| crystal | space group | functional | result |
|---|---|---|---|
| BClNaO4P | Cc, #9 | ML-r²SCAN | Debye temperature of the mean phonon frequency 990 K |
| Ca2O8P2Sr | R-3m, #166 | ML-r2SCAN shifted to the HSE06 gap | Abbe number 73 |
| Ca9S13Sn3V | P-1, #2 | ML-GW (G₀W₀@r2SCAN) | estimated least direct gap 1.72 eV |
| Br9F8LaRb14 | P-1, #2 | ML-r2SCAN+rVV10 | volume 30.9 Å³/atom |
| Co2LaSi4Y | Amm2, #38 | ML-r²SCAN | lead of parallel spins over the best other order -2 meV per magnetic atom |
| Ga3Pd6Rh4Si3V | P4/mmm, #123 | ML-r²SCAN | interband ε2 (0.75 eV) 38.6 |
| Nb2Rh5Ti | I4/mmm, #139 | ML-r²SCAN | interband ε2 (3 eV) 31.8 |
| HfIn2Te3 | P21/m, #11 | ML-r2SCAN+rVV10 | cohesive energy with spin-orbit coupling 3.58 eV/atom |